Surrogate-model predictions

the rhombohedral Bi2Se3(0001)/zircon-type CaCrO4(101) interface was studied in ML-predicted r2SCAN+rVV10, where its work per unit area to separate the interface into two free surfaces equals 0.29 J/m2.